Machine-learning estimates for known or invented materials

When ZrTiFe2Ir2Al2 (space group P-4m2) is calculated with ML-r²SCAN, the formation energy per atom is -0.71 eV/atom.
We ran ML-r²SCAN on MgPt3Pd2 (space group C2/m) and found that its formation energy per atom is -0.36 eV/atom.